{"compound": "amorphous As17Si53Te30", "method": "ML-r2SCAN+rVV10", "remark": "a learned potential made the glass", "density [g/cc]": 3.9}
{"compound": "cubic NiRb6Cl8", "space_group": "Fm-3m", "method": "ML-r2SCAN+U+rVV10", "hole effective mass [m_e]": 16}
{"compound": "(310)-oriented monoclinic Ta3Fe5O15 surface", "space_group": "C2/c", "system": "from the bulk band edges", "method": "ML-HSE06", "ionization energy [eV]": 8.1}
{"compound": "monoclinic AuAg2F8", "space_group": "C2/m", "method": "ML-r2SCAN", "predicted bandgap [eV]": 0.0}
{"compound": "ScAl3N4(010) [wurtzite (11-20)] on GeSe(001)", "method": "ML-r2SCAN+rVV10 with HSE06 band edges", "Ev(ScAl3N4) - Ev(GeSe) [eV]": -1.9}
{"compound": "crystalline TaWN2 deposited on ZrO2, interfacial oxygen 4.5 nm⁻²", "method": "ML-r2SCAN", "remark": "a learned potential made the glass", "rigid work of separation [J/m^2]": 4.5}
{"compound": "C26H22N4O6", "space_group": "P-1", "method": "ML-r2SCAN+rVV10", "G [GPa]": 6}
{"compound": "Sr-terminated SrSnO3(010) with a CuAu(101) overlayer", "method": "ML-r2SCAN+rVV10 with HSE06 band edges", "n-type barrier height [eV]": 1.0}
{"compound": "monoclinic Zr3AsSe3", "space_group": "P21/m", "method": "ML-r2SCAN", "G [GPa]": 45}
{"compound": "BaO-terminated BaZrO3(001) with an Y(0001) overlayer", "method": "ML-r2SCAN+rVV10 with HSE06 band edges", "n-type barrier height [eV]": 0.3}
{"compound": "CaRhAs2", "space_group": "Pnma", "method": "ML-r2SCAN", "bulk modulus [GPa]": 90}
{"compound": "Pd", "space_group": "Fm-3m", "system": "dilute Zn solute", "method": "ML-r2SCAN", "solution energy relative to the elemental solute [eV]": -1.5}
{"compound": "Ta0.6Ti0.4O1.67N0.42 on top of GaN", "method": "ML-r2SCAN with hybrid band edges", "remark": "a learned potential made the glass; this method failed a lab check", "conduction band discontinuity (Ta0.6Ti0.4O1.67N0.42 relative to GaN) [eV]": 0.6}
{"compound": "Pt3Tc on amorphous SiO2", "method": "ML-r2SCAN", "remark": "a learned potential made the glass", "rigid work of separation [J/m^2]": 0.6}
{"compound": "triclinic LuLa2KFr2Po6", "space_group": "P1", "method": "ML-r2SCAN+rVV10", "hole effective mass [m_e]": 0.7}
{"compound": "P4/mbm Mo3B2(201) on P63/mmc WSe2(0001)", "method": "ML-r2SCAN+rVV10", "remark": "this method failed a lab check", "work of separation W_sep [J/m^2]": 0.9}
{"compound": "monoclinic PdNi3Ca6", "space_group": "P21/m", "method": "ML-PBEsol", "G [GPa]": 16}
{"compound": "monoclinic NbMn2Ba3O9", "space_group": "C2/m", "method": "ML-r2SCAN+U", "predicted bandgap [eV]": 0.4}
{"compound": "hexagonal NbB2", "space_group": "P6/mmm", "system": "diffusion of interstitial boron, path: the easiest", "method": "ML-r2SCAN on a learned potential's paths", "barrier height for migration [eV]": 0.4}
{"compound": "monoclinic Ba3Te3Ru7O24", "space_group": "C2/m", "method": "ML-r2SCAN", "ΔEf [eV atom⁻¹]": -1.5}
{"compound": "triclinic NiFeNaSe2O7", "space_group": "P-1", "method": "ML-HSE06", "ion-clamped dielectric constant": 3.7}
{"compound": "orthorhombic Ag2GeTeS2", "space_group": "Cmc21", "method": "ML-r2SCAN", "remark": "without LO-TO splitting", "highest-frequency Γ mode without LO–TO splitting [cm^-1]": 371}
{"compound": "monoclinic Hg4Ag4Zr3HfF24", "space_group": "C2/c", "system": "at a temperature of 300 K", "method": "ML-r2SCAN", "lattice thermal conductivity without isotope scattering [W m⁻¹ K⁻¹]": 0.6}
{"compound": "(Y2O3)0.418(Al2O3)0.221(HfO2)0.361 glass", "method": "ML-r2SCAN with HSE06's shift", "remark": "a learned potential made the glass; this method failed a lab check", "predicted optical band gap Eg from the Tauc plot [eV]": 5.6}